These calculated values have been blurred a little, so none is exact.

[approximate r²SCAN+rVV10 with HSE06 band edges] The valence band step from GaTe to MoSTe for a GaTe/MoSTe van der Waals heterostructure (remark: this method failed a lab check: barrier for holes) is 0.7 eV.
Note on a Bi2Se3/InSe van der Waals heterostructure (remark: this method failed a lab check: barrier for holes): valence band step from Bi2Se3 to InSe with approximate r²SCAN+rVV10 with HSE06 band edges is about 0.1 eV.
Entry for a Ca(OH)2/PtSe2 van der Waals heterostructure (remark: this method failed a lab check: barrier for holes): approximate r²SCAN+rVV10 with HSE06 band edges valence band step from Ca(OH)2 to PtSe2 = about 0.7 eV.
The predicted valence band step from GeBi2Te4 to SnS2 for a GeBi2Te4/SnS2 van der Waals heterostructure (remark: this method failed a lab check: barrier for holes), using approximate r²SCAN+rVV10 with HSE06 band edges, is about -2.1 eV.
